Neural-network predictions for real and hypothetical materials (not calculations).

Crystal	Space group	Functional	Bulk modulus [GPa]
Mg5Rh4Hg2	P4/mmm	ML-r2SCAN	91
NiAu3O6	C2/c, no. 15	ML-r²SCAN+U	82
Rb3HgVO4	Ibca, no. 73	ML-r2SCAN	28
Zr2HfGeO8	P2, no. 3	ML-r2SCAN	202
Au4Sn2Sb	P21/m	ML-r2SCAN	80
Ta3Ti8SiSb5	Pm-3m, no. 221	ML-r2SCAN	143
AlTi36O18	P3m1	ML-r2SCAN	193
CuPt3S8	R-3m, no. 166	ML-r²SCAN+rVV10	49
GaCdF5	C2/m, no. 12	ML-r2SCAN	76
Ag5B2S	I4/mcm, no. 140	ML-r2SCAN	97
LiFe(SO3)2	I-42d, no. 122	ML-r²SCAN+U	42
Sc2ReNi9	C2/c, no. 15	ML-r2SCAN	194
Rb2CaO2	Pbcn, no. 60	ML-r²SCAN+rVV10	39
C8H12NCaO10	P-1	ML-r²SCAN+rVV10	28
Ni6Sn2C	Fm-3m, no. 225	ML-PBEsol	197
BaLaHf2Pd6Pt6	Cmmm, no. 65	ML-r2SCAN	148
Ga8SbO4(NO4)3F4	P1	ML-r²SCAN+U	90
Ho2Pd3Si9	Cmcm, no. 63	ML-r2SCAN	126
Ag2GaTe	P21/c, no. 14	ML-r2SCAN	50
Cs12Cu5BiAuSb5Te22Se2	C2, no. 5	ML-r²SCAN+rVV10	16
VOsNb	Pnma	ML-r2SCAN	262
Rh8Sb	P-3m1, no. 164	ML-r2SCAN	251
MgAu2SiTe4	I-42m, no. 121	ML-r²SCAN+rVV10	51
Sr6Pt2Ag	P-31m, no. 162	ML-r2SCAN	24
La3CSe2	P1, no. 1	ML-r²SCAN+rVV10	72
Tl6BiW3O21	R-3, no. 148	ML-r2SCAN	113
Hf15AlCo18Mo2	Immm	ML-r²SCAN+rVV10	175
Nd3CoInS7	P63, no. 173	ML-r2SCAN	58
Mg(VO)2(PO4)2	P21/c, no. 14	ML-r²SCAN+U	100
Sm2MoRu2FeAl4	P-4m2	ML-r2SCAN	113
K3Al3Si20	Pm-3n	ML-r2SCAN	76
Li8Sc15Ga18Sn2Pd16	F-43m	ML-r2SCAN	100